Calculated results with some random noise added

approximate r2SCAN gives S_O bound to a nearest-neighbour O vacancy [+2] in ZrSiO4 (I41/amd) (zircon-type) a migration energy (in all three dimensions) of 2.8 eV.

approximate r2SCAN predicts that interstitial Br atoms carrying total charge +1 in BeO (wurtzite) has a migration barrier (within the (0 0 1) plane) of 2.09 eV.

approximate HSE06 predicts that Zn atom at an interstitial site carrying total charge +2 in bulk 2H-WS2 has a migration barrier (within the (0 0 1) plane) of 0.53 eV.

approximate r2SCAN predicts that Ge in interstitial configuration in the +2 charge state in CdTe (F-43m) (zinc-blende) has an activation energy for migration (in all three dimensions) of 1.1 eV.

approximate r2SCAN gives Ta_i with charge +2 in ZnTe (zinc-blende, unpaired electrons: 3) (remark: The search reached its limit of time before it had tried every likely hop, so a lower path is likelier than usual; If the spin changes on the way, to 1 unpaired electrons, the barrier in r2SCAN could be as low as 1.74 eV) a long-range migration barrier (in all three dimensions) of 2.06 eV.

approximate HSE06 predicts that Cl migration by the interstitial mechanism in BAs (F-43m) (zinc-blende, charge -1) has a migration energy (in all three dimensions) of 1.87 eV.

approximate HSE06 predicts that Ta(Hf) diffusing via V(Hf) carrying total charge -3 in HfO2 (P21/c) (monoclinic) has a migration barrier (along [0 0 1]) of 3.24 eV.

approximate r2SCAN predicts that Mn_i carrying total charge +2 in AlN (P63mc) (wurtzite, unpaired electrons: 5) has a kinetic barrier to long-range diffusion (within the (0 0 1) plane) of 1.3 eV.

approximate r2SCAN gives Sb migration by the vacancy mechanism in Si (Fd-3m) (diamond-cubic, on Si's site, paired with a vacancy of Si, charge +1) a rate-limiting migration barrier (in all three dimensions) of 0.97 eV.

approximate r2SCAN predicts that nitrogen migration by the vacancy mechanism in GaP (F-43m) (zinc-blende, on P's site, paired with a vacancy of P, charge +1) (remark: At the lowest form or the saddle a carrier is only weakly bound, and spreads over much of the supercell) has an energy barrier for diffusion (excluding formation) (in all three dimensions) of 2.89 eV.

approximate HSE06 predicts that B in interstitial configuration, q = +1 in ZnSe (zinc-blende) has a migration energy (in all three dimensions) of 0.82 eV.

approximate r2SCAN predicts that N on the C site paired with a C vacancy in the +2 charge state in SiC (3C, unpaired electrons: 1) has a migration barrier (in all three dimensions) of 4.97 eV.